Q: What does ML-r²SCAN+rVV10 give for a (112̄)-oriented surface of La₆As₂SeS₃ in No. 12?
A: The workfunction is 2.44 eV.

Q: What does ML-r2SCAN meta-GGA give for Bi₂Ge₂O₇ in No. 12?
A: The m_h* is 1.12 m_0.

Task: estimate the ML-HSE06 on a learned potential's paths result for migration of the sodium interstitial in Na₄Li₂Mg₂CdTe₆ in No. 5 (ion charge: 3, path: the easiest).
Answer: migration barrier 0.29 eV

Task: estimate the ML-r²SCAN+rVV10 with HSE06 band edges result for tetragonal MoO₂ (001) on top of monoclinic Zn₃Mo₂O₉ (001) (remark: this method failed a lab check).
Answer: n-type Schottky barrier 1.47 eV